Machine-learning estimates, not calculations

surrogate r²SCAN+rVV10 predicts that orthorhombic IrGe (011) grown on tetragonal TaO2 (101) has a work of separation of 2.01 J m⁻².
surrogate r²SCAN+rVV10 gives tetragonal ThOTe (001) grown on tetragonal BaCu2O2 (001) a work of separation of 0.69 J m⁻².